Crystal & Symmetry & Case & Functional & Remark & Result \\
\hline
film of YGe3(010) [Cmcm] on ZrO2(111) [Fm-3m] & - & - & ML-r2SCAN+rVV10 & this method failed a lab check & work of interfacial separation 1.47 J m⁻² \\
amorphous 69Nb2O5-21Y2O3-10Al2O3 (mol%) & - & - & ML-r2SCAN+rVV10 & a learned potential made the glass & elastic modulus 84 GPa \\
AlICl6 & P21, No. 4 & oxygen atom occupying a chlorine lattice site & ML-r2SCAN+rVV10 with HSE06 band edges & further charges may be stable & trap level Et − Ev (0/-) 1.79 eV \\
Eu3U2O10 & P6/mmm, No. 191 & O–U exchange defect, charge: 0 & ML-r2SCAN & - & antisite pair formation energy (nearby sites) 8.62 eV \\
amorphous 56.1HfO2-38.1SiO2-5.8Lu2O3 (mol%) & - & - & ML-r2SCAN & a learned potential made the glass & DC dielectric constant 11.6 \\
palladium & I4/mmm, No. 139 & Ba as a dilute alloying solute & ML-r2SCAN & - & enthalpy of dissolution of the solute from its elemental form 0.38 eV \\
TiGe2O6 & Fdd2 & - & ML-HSE06 & - & estimated bandgap 5.66 eV \\
Li3BaHoO4 & P21/m, No. 11 & evaluated at temperature T = 300 K & ML-r2SCAN & - & lattice thermal conductivity κl in the absence of isotopic disorder 2.69 W/(m·K) \\
amorphous Si19As30Se51 & - & - & an ML model of a learned potential & - & ρ 3.58 g/cm3 \\
VY8Ge2 & P321, No. 150 & - & ML-r2SCAN & - & enthalpy of formation -0.31 eV atom⁻¹ \\
BaCaMg10Te12 & P-1, No. 2 & magnesium self-interstitial, optimal growth conditions for forming the defect & ML-r2SCAN+rVV10 with HSE06 band edges & further charges may be stable & energy of defect formation with the Fermi level at the gap centre 0.17 eV \\
TiV2CrTc2 & Cmmm, No. 65 & - & ML-r2SCAN & - & bulk elastic modulus 214 GPa \\
AgBa2InTe4 & Cm, No. 8 & vanadium atom occupying an indium lattice site & an ML model of the study of a defect (r2SCAN+rVV10, against HSE06's band edges) & further charges may be stable & energy of formation of the defect with the Fermi energy at the gap centre, in the growth limit that favours it 0.75 eV \\
K2CrNiF6 & I4/mmm, No. 139 & (001) surface plane, from the bulk band edges & ML-r2SCAN+U & - & VBM depth below vacuum 3.37 eV \\
NaSbO3/Sr0.5Ca0.5TiO3 heterojunction, pseudomorphic on LaAl0.75Sc0.25O3(001) & - & - & an ML model of a dielectric-dependent hybrid + SOC & this method failed a lab check & Ev(NaSbO3) - Ev(Sr0.5Ca0.5TiO3) -1.12 eV \\
CaSe(100) [Fm-3m] deposited on NiS(100) [Fm-3m] & - & - & ML-r2SCAN+rVV10 with HSE06 band edges & - & Ev(CaSe) - Ev(NiS) -0.21 eV \\
BaPdO2 & Pnnm, No. 58 & - & ML-r2SCAN, quasi-harmonic to first order & - & direction-averaged linear expansion coefficient αL(300 K) computed with the r2SCAN functional 10.9 ×10⁻⁶ K⁻¹ \\
CsPa4N4ClO4 & P1 & - & ML-r2SCAN+rVV10 & - & enthalpy of formation -2.72 eV atom⁻¹ \\
single-layer MoS2 on a Pd(100) electrode & - & - & ML-r2SCAN+rVV10 with HSE06 band edges & this method failed a lab check & Schottky barrier to the conduction band 0.94 eV \\
AgRe2Au & I4/mmm, No. 139 & - & ML-r2SCAN & - & bulk elastic modulus 220 GPa \\
Ca12Ga4Ir2O15 & P3m1, No. 156 & - & ML-r2SCAN & - & CBM effective mass 0.53 m₀ \\
amorphous SiO2/HfO2 interface modified by an oxide layer of 75 at.% In and 25 at.% Ca on a cation basis & - & - & ML-r2SCAN & a learned potential made the glass; this method failed a lab check; the HfO2 is largely crystalline & ΔVt -0.399 V \\
Au4Ru5P2 & Pbam, No. 55 & - & ML-r2SCAN & - & estimated bandgap 0.00 eV \\
amorphous Si$_{0.44}$Ba$_{0.29}$Al$_{0.14}$Ca$_{0.13}$O$_{1.14}$N$_{0.25}$ & - & - & ML-r2SCAN with HSE06's shift & a learned potential made the glass; this method failed a lab check & estimated Tauc-plot optical bandgap 4.81 eV \\